tellurium in copper at 400 K was studied in ML-r²SCAN, where its free energy of segregation to grain boundaries equals -0.97 eV.